Estimates from a network trained on simulations for materials that may not exist (not first-principles results).

Calculations on La2MnCo3 (Cmcm) with ML-r2SCAN yield a predicted band gap of 0.00 eV.